Machine-learning estimates, not calculations

monoclinic ZrO₂, defect pair of silicon on the oxygen site and a missing oxygen atom | ML-estimated HSE06 hybrid DFT (remark: shallow levels aren't counted) | (2+/0) CTL above the VBM 2.84 eV
rutile SnO2 (P42/mnm), Cd on Sn's site next to Ta on Sn's site | ML-HSE06 hybrid DFT | pair binding energy (energy released on pairing) for neutral defects 2.94 eV
c-Si, defect pair of a substitutional phosphorus dopant and chromium at an interstitial site | ML-predicted HSE06 hybrid DFT | pair binding energy (energy released on pairing) for E_F at the CBM 0.16 eV
h-BN, defect pair of magnesium on the boron site and chlorine at an interstitial site | ML-predicted HSE06 hybrid DFT (remark: shallow levels aren't counted) | (2+/+) CTL below the CBM 5.48 eV
diamond-cubic Ge (Fd3̄m, no. 227), defect pair of a substitutional boron dopant and chromium at an interstitial site | ML-estimated HSE06 hybrid DFT | pair binding energy (energy released on pairing) for E_F at the VBM 0.63 eV
α-Al2O3 (R-3c), interstitial H next to interstitial Na | surrogate HSE06 hybrid DFT | pair binding energy (energy released on pairing) for E_F at the CBM 0.25 eV
monoclinic HfO2 (P21/c), In on Hf's site next to Si on O's site | ML-estimated HSE06 hybrid DFT | pair binding energy (energy released on pairing) for In_Hf[−] + Si_O[−] -> (In_Hf–Si_O)[2−] 0.41 eV
cubic diamond (C), defect pair of a substitutional silicon dopant and chlorine at an interstitial site | ML-HSE06 hybrid DFT | pair binding energy (energy released on pairing) for neutral defects 0.23 eV
hexagonal La₂O₃ (P3̄m1, no. 164), defect pair of aluminum on the lanthanum site and cadmium on the lanthanum site | ML-predicted HSE06 hybrid DFT | pair binding energy (energy released on pairing) for Al_La[−] + Cd_La[2−] -> (Al_La–Cd_La)[3−] 0.36 eV
bixbyite In₂O₃ (Ia3̄, no. 206), defect pair of scandium on the indium site and titanium on the indium site | estimated HSE06 hybrid DFT | pair binding energy (energy released on pairing) for neutral defects 0.07 eV
3C-SiC (F-43m), P on Si's site next to a vacancy of Si | ML-HSE06 hybrid DFT | pair binding energy (energy released on pairing) for neutral defects 1.54 eV
wurtzite GaN, defect pair of zinc on the gallium site and iron at an interstitial site | surrogate HSE06 hybrid DFT | pair binding energy (energy released on pairing) for Zn_Ga[−] + Feᵢ[+] -> (Zn_Ga–Feᵢ)[0] 0.87 eV
InGaZnO₄ (P2/m, no. 10), defect pair of sulfur on the oxygen site and silicon on the gallium site, ordered alloy | estimated HSE06 hybrid DFT | pair binding energy (energy released on pairing) for S_O[4+] + Si_Ga[+] -> (S_O–Si_Ga)[5+] -1.75 eV
β-Si₃N₄ (P6₃/m, no. 176), defect pair of lithium on the silicon site and a missing silicon atom | estimated HSE06 hybrid DFT | pair binding energy (energy released on pairing) for neutral defects 2.22 eV
tungstenite (WS₂) (P6₃/mmc, no. 194), defect pair of indium on the tungsten site and hydrogen at an interstitial site | ML-predicted HSE06 hybrid DFT | pair binding energy (energy released on pairing) for neutral defects 1.85 eV
alpha-quartz SiO₂ (P3₂21, no. 154), defect pair of fluorine on the oxygen site and zinc on the silicon site | estimated HSE06 hybrid DFT (remark: shallow levels aren't counted) | (+/0) CTL above the VBM 0.62 eV